Learned estimates of DFT results for possibly hypothetical materials (not calculations)

Crystal & Symmetry & System & Functional & Result \\
\hline
TiZrRe2 & Fm-3m & (110) surface & ML-DFT (r2SCAN) & adsorption energy E$_{ads}$ of F at the r2SCAN level -2.16 eV \\
Co6Ag5Sb & Immm & (123) surface & an ML model of the study of adsorption in HSE06 (starting from r2SCAN+rVV10's structures) & adsorption energy E$_{ads}$ of CO calculated with the HSE06 hybrid functional -1.48 eV \\
Ca3Cu4Sn7 & C2/m & (100) surface & ML-RPBE & H adsorption energy (RPBE) 0.09 eV \\
intermetallic Sr$_5$In$_2$Bi & I4/mcm, tetragonal & (112) facet & ML-DFT (r2SCAN) & adsorption energy E$_{ads}$ of O at the r2SCAN level -2.53 eV \\
iridium thallium telluride (IrTlTe$_2$) & I$\bar{4}$2d, tetragonal & (110) facet & ML-DFT (r2SCAN) & adsorption energy E$_{ads}$ of H at the r2SCAN level -0.29 eV \\
scandium niobium silicide (Sc$_5$NbSi$_2$) & Pnma, orthorhombic & (001) facet & ML-DFT (r2SCAN) & adsorption energy E$_{ads}$ of F at the r2SCAN level -3.34 eV \\
La6Y9SiP2Se6 & P-6m2 & (20-21) surface & an ML model of the study of adsorption in HSE06+D4 (starting from r2SCAN+rVV10's structures) & energy of adsorption of CO from the D4-corrected HSE06 hybrid functional -3.04 eV \\
intermetallic La$_2$Co$_7$ & P6$_3$/mmc, hexagonal & (0001) facet & ML-DFT (r2SCAN) & HCOO adsorption energy (r2SCAN) -3.30 eV \\